{"formula": "trigonal Mg2BaSb2", "sg": "P-3m1, trigonal", "xc": "ML-r2SCAN+rVV10", "transverse sound speed [km/s]": 2.49}
{"formula": "HoZnZr2", "sg": "P4/nmm", "xc": "ML-DFT (r2SCAN)", "transverse sound speed [km/s]": 2.24}
{"formula": "triclinic Hf5N5Cl3F2", "sg": "P1, triclinic", "xc": "ML-r2SCAN+rVV10", "transverse sound speed [km/s]": 2.24}
{"formula": "orthorhombic AlV3O", "sg": "Cmcm, orthorhombic", "xc": "ML-DFT (r2SCAN)", "transverse sound speed [km/s]": 4.11}
{"formula": "Mg4V2O9", "sg": "P21", "xc": "ML-DFT (r2SCAN)", "transverse sound speed [km/s]": 4.20}
{"formula": "rhombohedral LaB3Si", "sg": "R3, rhombohedral", "xc": "ML-DFT (r2SCAN)", "transverse sound speed [km/s]": 4.45}
{"formula": "trigonal Ir2ZrTiY", "sg": "P3m1, trigonal", "xc": "ML-DFT (r2SCAN)", "transverse sound speed [km/s]": 2.11}
{"formula": "tetragonal Co4SiGe6", "sg": "I-42m, tetragonal", "xc": "ML-DFT (r2SCAN)", "transverse sound speed [km/s]": 3.04}
{"formula": "cubic TiSbSe", "sg": "P2_13, cubic", "xc": "ML-DFT (r2SCAN)", "transverse sound speed [km/s]": 2.79}
{"formula": "orthorhombic AlPtLa", "sg": "Pnma, orthorhombic", "xc": "ML-DFT (r2SCAN)", "transverse sound speed [km/s]": 1.80}
{"formula": "tetragonal SnNiCa", "sg": "P4/nmm, tetragonal", "xc": "ML-DFT (r2SCAN)", "transverse sound speed [km/s]": 2.23}
{"formula": "tetragonal Pt4Ti3", "sg": "I4/mmm, tetragonal", "xc": "ML-DFT (r2SCAN)", "transverse sound speed [km/s]": 2.25}
{"formula": "Y4Ni3O8", "sg": "I-42m", "xc": "ML-r2SCAN+rVV10", "transverse sound speed [km/s]": 3.09}
{"formula": "rhombohedral IrIn3ZnMn3Sr6", "sg": "R-3m, rhombohedral", "xc": "ML-DFT (r2SCAN)", "transverse sound speed [km/s]": 1.89}
{"formula": "tetragonal Zn5ZrHf4", "sg": "P4/mmm, tetragonal", "xc": "ML-DFT (r2SCAN)", "transverse sound speed [km/s]": 2.28}
{"formula": "tetragonal Ga9Ru5La2", "sg": "I4/mmm, tetragonal", "xc": "ML-DFT (r2SCAN)", "transverse sound speed [km/s]": 3.01}
{"formula": "ScZr6Mn2", "sg": "Fm-3m", "xc": "ML-DFT (r2SCAN)", "transverse sound speed [km/s]": 2.28}
{"formula": "triclinic TaBiO4", "sg": "P-1, triclinic", "xc": "ML-DFT (r2SCAN)", "transverse sound speed [km/s]": 2.51}
{"formula": "orthorhombic Y5ON4", "sg": "Immm, orthorhombic", "xc": "ML-DFT (r2SCAN)", "transverse sound speed [km/s]": 4.56}
{"formula": "Tb4Sc3AgS10", "sg": "Pm", "xc": "ML-DFT (r2SCAN)", "transverse sound speed [km/s]": 2.71}
{"formula": "Y4GaSe3", "sg": "Cmmm", "xc": "ML-r2SCAN+rVV10", "transverse sound speed [km/s]": 2.84}
{"formula": "Mg2Rh3In", "sg": "P-3m1", "xc": "ML-DFT (r2SCAN)", "transverse sound speed [km/s]": 2.95}
{"formula": "LaMnTmSi2", "sg": "I-4m2", "xc": "ML-DFT (r2SCAN)", "transverse sound speed [km/s]": 3.05}
{"formula": "tetragonal Mn12Ac", "sg": "I-4m2, tetragonal", "xc": "ML-DFT (r2SCAN)", "transverse sound speed [km/s]": 2.75}